Nb-Mg-O glass (cation ratio Nb:Mg = 79:21) | ML-r2SCAN+rVV10 (remark: a learned potential made the glass) | mean coordination of the cations 5.51